Estimates for ideal, clean interfaces

{"formula": "C15 YPt2(110)/cubic Nb3Pt(100) junction", "xc": "ML-estimated r2SCAN+rVV10", "separation work [J/m2]": 4.1}
{"formula": "tetragonal V3B2(110)/hexagonal Ta2AlC(0001) junction", "xc": "ML-estimated r2SCAN+rVV10", "separation work [J/m2]": 6.04}
{"formula": "hexagonal C(0001)/bcc Cr(111) junction", "xc": "ML-estimated r2SCAN+rVV10", "separation work [J/m2]": 0.77}
{"formula": "tetragonal CrO2(100)/rhombohedral GeSb2Te4(0001) junction", "xc": "ML-estimated r2SCAN+rVV10", "remark": "this method failed a lab check: work of separation", "separation work [J/m2]": 0.59}
{"formula": "orthorhombic Ru2Si(001)/bcc K(110) junction", "xc": "ML-estimated r2SCAN+rVV10", "separation work [J/m2]": 1.38}
{"formula": "fcc Au(110)/cubic ScS(100) junction", "xc": "ML-estimated r2SCAN+rVV10", "separation work [J/m2]": 1.77}
{"formula": "Pnnm CuSe2(010) on Pmc21 AlInN2(010) [wurtzite (10-10)]", "xc": "ML-estimated r2SCAN+rVV10", "remark": "this method failed a lab check: work of separation", "separation work [J/m2]": 0.82}
{"formula": "Fm-3m VN(100) on Fm-3m SrS(100)", "xc": "ML-estimated r2SCAN+rVV10", "remark": "this method failed a lab check: work of separation", "separation work [J/m2]": 0.67}
{"formula": "cubic Ir(111)/cubic Yb(111) junction", "xc": "ML-estimated r2SCAN+rVV10", "separation work [J/m2]": 3.78}
{"formula": "orthorhombic BaAg2(011)/rhombohedral La4Ti3O12(0001) junction", "xc": "ML-estimated r2SCAN+rVV10", "remark": "this method failed a lab check: work of separation", "separation work [J/m2]": 1.02}
{"formula": "hexagonal WB2(0001)/cubic RuAl(110) junction", "xc": "ML-estimated r2SCAN+rVV10", "separation work [J/m2]": 5.49}
{"formula": "rock-salt ThSe(100)/hexagonal YB2(11-20) junction", "xc": "ML-estimated r2SCAN+rVV10", "separation work [J/m2]": 1.87}